1. Ta8SbSe [#99]: ML-r2SCAN meta-GGA electrical resistivity at 300 K 53 μΩ cm
2. HfV2C3 [#164]: ML-r2SCAN meta-GGA electrical resistivity at 300 K 67 μΩ cm
3. VNi4Al5 [#123]: ML-r2SCAN meta-GGA electrical resistivity at 300 K 15 μΩ cm
4. Ti3TaBi4 [#221]: ML-r2SCAN meta-GGA electrical resistivity at 300 K 51 μΩ cm
5. Al15BiSb8P6 [P4/mmm]: ML-PBEsol + spin-orbit coupling electrical resistivity at 300 K 30 μΩ cm
6. Rh3Si2 [P-3m1]: ML-r2SCAN meta-GGA electrical resistivity at 300 K 5 μΩ cm
7. TlSiTe [#129]: ML-PBEsol + spin-orbit coupling electrical resistivity at 300 K 48 μΩ cm
8. CoV3B4 [#25]: ML-r2SCAN meta-GGA electrical resistivity at 300 K 27 μΩ cm
9. LaAu4Pt2 [I4/mmm]: ML-PBEsol + spin-orbit coupling electrical resistivity at 300 K 20 μΩ cm
10. Fe3Co3Ga2B [P-62m]: ML-DFT (PBEsol) electrical resistivity at 300 K 32 μΩ cm
11. Nd2In2NiRhF2 [P-6m2]: ML-r2SCAN meta-GGA electrical resistivity at 300 K 48 μΩ cm
12. Mn12InGa2Cu3C6 [#187]: ML-r2SCAN meta-GGA electrical resistivity at 300 K 54 μΩ cm
13. HoNbSn4 [Cmmm]: ML-r2SCAN meta-GGA electrical resistivity at 300 K 36 μΩ cm
14. Sc4Nb2N3S3 [#15]: ML-r2SCAN meta-GGA electrical resistivity at 300 K 64 μΩ cm
15. Li2Sc21In9NiH2 [#123]: ML-r2SCAN meta-GGA electrical resistivity at 300 K 97 μΩ cm
16. Al3V8Cr8Mo [R-3m]: ML-r2SCAN meta-GGA electrical resistivity at 300 K 64 μΩ cm